These calculated values have been blurred a little, so none is exact.

Question: For an Al–Al defect pair (Al_Ga–Al_Ga) in Ga1 In1 O4 Zn1 (No. 10, an ordered alloy), what is the binding energy for neutral defects (> 0 is attractive) in approximate HSE06? Answer: about 0.42 eV.
In approximate HSE06 (Ansatz, unrelaxed), the segregation energy E_seg from the bulk associated with Ga for Si in plane 3 (site 1, with 4 Si as neighbours) at a contact of amorphous Zr0.50Si0.50 on Si, sample 3 is about -0.81 eV.
In this work, the (+/0) level relative to the valence band maximum for F on O's site next to a vacancy of O in monoclinic ZrO2 (P21/c) at the approximate r²SCAN level is about 3.64 eV.
Method: approximate dielectric-dependent hybrid with spin–orbit coupling; property: valence band offset of β-AlIn0.25Ga0.75O3 with respect to β-Ga2O3; structure: β-AlIn0.25Ga0.75O3/β-Ga2O3 on β-Al0.25Ga1.75O3(001) (remark: this method failed a lab check: barrier for holes); value: about -0.11 eV.
Approximate HSE06 | a C–Ga defect pair (C_O–Ga_Hf) in Hf1 O4 Zr1 (No. 7, an ordered alloy) (remark: the host may rearrange around C_O(+4)) | binding energy for EF at midgap (> 0 is attractive) | 3.11 eV
If you need the (2+/-) level's depth below the conduction band minimum for N on the O site in monoclinic HfO2 (No. 14), approximate HSE06 gives about 3.61 eV.
For reference, the approximate HSE06 binding energy for neutral defects (> 0 is attractive) for a Ge–Zn defect pair (Ge_Ga–Zn_Ga) in β-Ga2O3 (No. 12) is 3.52 eV.
